Machine-learning estimates, not calculations

formula	functional	remark	work of separation [J/m2]
rhombohedral SrSn2As2(0001) deposited on triclinic CaGe2O5(10-1)	ML-predicted r2SCAN+rVV10	this method failed a lab check: work of separation	0.69
monoclinic CuNbO3(110) deposited on cubic RuTe2(100)	ML-predicted r2SCAN+rVV10	-	0.93
cubic TmAu(100) deposited on Mn5Si3-type Y5Si3(10-10)	ML-predicted r2SCAN+rVV10	-	2.86
TaN(10-11) (P-6m2) deposited on FeB-type ZrGe(001)	ML-predicted r2SCAN+rVV10	-	3.49
1T-PtTe2(0001) deposited on orthorhombic Cu3Ge(001)	ML-predicted r2SCAN+rVV10	-	1.05
hcp Er(0001) deposited on orthorhombic RuSb2(010)	ML-predicted r2SCAN+rVV10	this method failed a lab check: work of separation	2.83
tetragonal FePt(001) deposited on tetragonal Cu2CdSiTe4(103)	ML-predicted r2SCAN+rVV10	this method failed a lab check: work of separation	2.59
cubic Nb3Ge(111) deposited on cubic Fe(110)	ML-predicted r2SCAN+rVV10	-	3.83